CaLaAl₃O₇ [Cmm2] by ML-r2SCAN meta-GGA -> IR intensity summed over all modes 8265 km/mol
europium hydride bromide [P4/nmm] by ML-r²SCAN and HSE06 -> IR intensity summed over all modes 2292 km/mol
CsKSr₆Sb₂F₆ [Ia3̄] by ML-r2SCAN meta-GGA -> IR intensity summed over all modes 3608 km/mol
InAlF₆ [R3̄] by ML-r2SCAN meta-GGA -> IR intensity summed over all modes 2360 km/mol
Ga₂SeO₄ [I4/m] by ML-r²SCAN+rVV10 and r²SCAN -> IR intensity summed over all modes 5210 km/mol
Ba₃Mg₅Be₁₀O₁₈ [P3] by ML-r²SCAN and HSE06 -> IR intensity summed over all modes 26999 km/mol
InGa₄Sb₅ [Imm2] by ML-r²SCAN+rVV10 and r²SCAN -> IR intensity summed over all modes 1097 km/mol
Ba₃Al₅GaAg₂O₁₃ [P2₁/m] by ML-PBEsol+U -> IR intensity summed over all modes 14097 km/mol